Estimates, from a fitted model

For each compound: ML-estimated incompressibility [GPa]; ML-estimated formation enthalpy [eV/atom]; ML-estimated melting point [kelvin]; ML-estimated hardness [GPa]; ML-estimated mean atomic volume [Å³]
HfGeS4: 44 -1.09 1400 3.4 21.8
RuAlSr2O6: 160 -2.66 2000 13 11.65
diyttrium triselenide: 55 -2.14 1900 2.8 27.8
ZnCW2: 250 -0.07 2100 6.2 12.83
BiFeV: 100 0.02 1300 3.4 17.59
MoCa2ZrO6: 160 -3.10 2300 10 12.31
Ir0.49Ru0.51: 330 -0.04 2600 3.1 13.76
Ho0.75Pr0.25CuGe2: 100 -0.62 1400 4.3 18.30